Calculated results with some random noise added

| crystal | symmetry | case | functional | remark | result |
|---|---|---|---|---|---|
| beta-Ga2O3 | C2/m | Ge_Ga substitutional defect in the first coordination shell of substitutional Hf on the Ga site | approximate HSE06 | - | binding energy for Ge_Ga(+1) + Hf_Ga(+1) → Ge_Ga–Hf_Ga(+2) 0.11 eV |
| hafnon, HfSiO4 | - | P on Si's site | approximate HSE06 | some electrons of P_Si(-3) may be the host's own; some electrons of P_Si(-5) may be the host's own; P_Si(-5) may not be converged | ε(-3/-5) − E_V 7.33 eV |